1. Hf(0001) [P63/mmc] deposited on GaPO4(0001) [P3121]: ML-r2SCAN+rVV10 with HSE06 band edges (remark: this method failed a lab check) electron barrier 1.49 eV
2. LaRhSe [P-6m2]: ML-HSE06 predicted band gap 0.00 eV
3. amorphous germanium titanium boron oxide (Ge0.44Ti0.38B0.18O1.91): ML-r2SCAN+rVV10 (remark: a learned potential made the glass) density 3.50 g/cm³
4. C16H19BrN2O [P-1], (112) facet, from the bulk band edges: ML-HSE06 ionization energy 6.05 eV
5. MnPd5Sb [P4/mmm]: ML-r2SCAN plasma frequency 4.80 eV
6. ZrRuZn2 [P-1]: ML-r2SCAN formation energy -0.36 eV/atom
7. KZnF3 [Pm-3m]: ML-r2SCAN (remark: without LO-TO splitting) highest zone-center phonon frequency 424 cm-1
8. amorphous silicon boron hafnium oxide (Si0.52B0.41Hf0.07O1.795): ML-r2SCAN+rVV10 (remark: a learned potential made the glass) Young's modulus 47.4 GPa
9. K2Sb4O11 [R-3c], (01-12) surface: ML-r2SCAN ionization energy 5.96 eV
10. amorphous zirconium calcium titanium oxide (Zr0.72Ca0.18Ti0.1O1.82): ML-r2SCAN+rVV10 (remark: a learned potential made the glass) Young's modulus 123 GPa
11. MgB2(10-11) [P6/mmm]/SiO2(01-11) [P3221] junction: ML-r2SCAN+rVV10 (remark: this method failed a lab check) work of separation 2.00 J/m²
12. DyRhGe [P63/mmc]: ML-r2SCAN shear modulus 32.8 GPa
13. K2Ni2Ge [C2221]: ML-r2SCAN phonon-limited resistivity at 300 K 32.7 μΩ cm
14. WNi5Zn4 [P4/mmm]: ML-r2SCAN bulk modulus 188 GPa
15. ScTi2In6Cu3 [I4/mmm], copper vacancy migration, path: the easiest: ML-r2SCAN on a learned potential's paths migration barrier 1.18 eV
16. He4AsP7O12 [P-3m1]: ML-HSE06 predicted band gap 4.82 eV
17. InAs/In0.125Al0.5Ga0.375Sb on In0.0625Al0.9375Sb(001): ML-HSE06 + SOC (remark: this method failed a lab check) hole barrier from the first layer into the second -0.31 eV
18. YbNiIn [Pnma]: ML-r2SCAN shear modulus 26.9 GPa
19. AlMo4Te4Se4 [F-43m]: ML-DD-RSH-CAM with spin-orbit coupling predicted band gap 0.95 eV
20. amorphous Si0.887N0.113:H (3 at.% H, 2.479 g/cc): ML-r2SCAN+rVV10 (remark: a learned potential made the glass) formation energy 0.07 eV/atom
21. Sc3Pd7Au2 [P4/mmm]: ML-r2SCAN+rVV10 predicted band gap 0.00 eV
22. HfCO4 [P2/c]: ML-r2SCAN electronic permittivity by r2SCAN 3.82
23. LaAg5Al3 [P63/mcm]: ML-r2SCAN plasma frequency 3.97 eV
24. NdNbO4(010) [C2/c]/Bi4Te3(10-14) [R-3m] stack: ML-r2SCAN+rVV10 with HSE06 band edges (remark: 4f levels left out) valence offset (film less substrate) -3.84 eV
25. MoSi2(001) [I4/mmm] deposited on MgMoO4(110) [C2/m]: ML-r2SCAN+rVV10 with HSE06 band edges (remark: this method failed a lab check) electron barrier 0.88 eV
26. amorphous Si-Te-S (36 at.% Te and 28 at.% S, balance Si): ML-HSE06 (remark: a learned potential made the glass) predicted gap without tail states 2.28 eV
27. SiO2/HfO2 (amorphous, oxide dipole layer with W/Yb = 75/25): ML-r2SCAN (remark: a learned potential made the glass; this method failed a lab check; the HfO2 is largely crystalline) threshold shift -0.144 V
28. film of La(001) on LaScO3(100): ML-r2SCAN+rVV10 with HSE06 band edges electron barrier 1.26 eV
29. amorphous P17.1Si14O65.5N3.4: ML-r2SCAN (remark: a learned potential made the glass) static dielectric constant 4.51
30. Al0.9375Ga0.0625As0.1875Sb0.8125/ZnTe on InP(001): ML-HSE06 + SOC (remark: this method failed a lab check) hole barrier from the first layer into the second 0.33 eV
31. BaCaLaIn4Co3 [P31m]: ML-r2SCAN plasma frequency 1.89 eV
32. ordered W0.5Mo0.5Se2 [Amm2], point defect Ta_W: ML-HSE06 (remark: further charges may be stable) transition level above valence band (0/-1) 0.08 eV